Estimated by a model fitted to DFT

Fm-3m NdSe(100) on Fm-3m SrTe(100) was studied in estimated r2SCAN+rVV10 (remark: this method failed a lab check: work of separation), where its work of interfacial separation equals 0.5 J/m2.

orthorhombic Co2Si(100) grown on orthorhombic CrB4(100) was studied in estimated r2SCAN+rVV10, where its work of interfacial separation equals 5.4 J/m2.

Within estimated r2SCAN+rVV10, tetragonal SrCu2O2(100) grown on orthorhombic GdGaO3(110) is found to have a work of interfacial separation of 1.7 J/m2.

tetragonal FeNi(100) grown on cubic KCl(110) was studied in estimated r2SCAN+rVV10 (remark: this method failed a lab check: work of separation), where its work of interfacial separation equals 0.7 J/m2.

Within estimated r2SCAN+rVV10, R-3m YOF(0001) on I4/mmm Ca4Bi2O(001) is found to have a work of interfacial separation of 0.4 J/m2.

Pmc21 AlInN2(100) [wurtzite (11-20)] on I-4 ZnGa2Se4(100) was studied in estimated r2SCAN+rVV10, where its work of interfacial separation equals 0.5 J/m2.

Fm-3m LuS(100) on P63/mmc GaSe(0001) was studied in estimated r2SCAN+rVV10 (remark: this method failed a lab check: work of separation), where its work of interfacial separation equals 0.5 J/m2.

Within estimated r2SCAN+rVV10, trigonal Zr5Te6(11-20) grown on cubic AgBr(111) (remark: this method failed a lab check: work of separation) is found to have a work of interfacial separation of 1.2 J/m2.

a Sc(0001) coating on CrB-type TaB(111) was studied in estimated r2SCAN+rVV10 (remark: this method has passed no lab check, and failed one on pairs that react), where its work of separation (WoS) equals 4.1 J/m2.

Within estimated r2SCAN+rVV10, monoclinic TaAs2(20-1) grown on cubic Nb(110) is found to have a work of interfacial separation of 4.3 J/m2.

Within estimated r2SCAN+rVV10, P6422 TaSi2(10-11) on Fm-3m Rh(111) is found to have a work of interfacial separation of 4.8 J/m2.

Pnma IrGe(001) on P42/nmc HfO2(001) was studied in estimated r2SCAN+rVV10 (remark: this method failed a lab check: work of separation), where its work of interfacial separation equals 0.9 J/m2.

Within estimated r2SCAN+rVV10, cubic Fe(111) grown on cubic Ti2C(111) is found to have a work of interfacial separation of 4.4 J/m2.

hexagonal HfB2(0001) grown on hexagonal Be(0001) was studied in estimated r2SCAN+rVV10, where its work of interfacial separation equals 4.3 J/m2.

trigonal Ta2C(0001) grown on hexagonal YSi2(10-11) was studied in estimated r2SCAN+rVV10, where its work of interfacial separation equals 3.9 J/m2.

P63/mmc TiSe(10-10) on Pnma SrIn2O4(001) was studied in estimated r2SCAN+rVV10 (remark: this method failed a lab check: work of separation), where its work of interfacial separation equals 1.1 J/m2.